RbNpO4 (P2_1/c) was studied in ML-r²SCAN, where its mean electron mass equals 11 m_e.

Within ML-r²SCAN+U, K2RhF5 (Pm-3m) is found to have a mean electron mass of 1.5 m_e.